ML-r2SCAN+rVV10 shifted to the HSE06 gap gives HfSeS (P21/m) a photon energy at which the direct absorption coefficient reaches 10 μm⁻¹ of 2.50 eV.
ML-r2SCAN shifted to the HSE06 gap predicts that Li2ZrGeO5 (P4/nmm) has a photon energy at which the direct absorption coefficient reaches 10 μm⁻¹ of 6.76 eV.